## CaMg4Te5 (I-4)
ML-r²SCAN+rVV10 results
remark: without LO-TO splitting
ω_max(Γ): 270 1/cm

## Hg7S24Se8Sr25 (R3m)
ML-r²SCAN+rVV10 results
remark: without LO-TO splitting
ω_max(Γ): 290 1/cm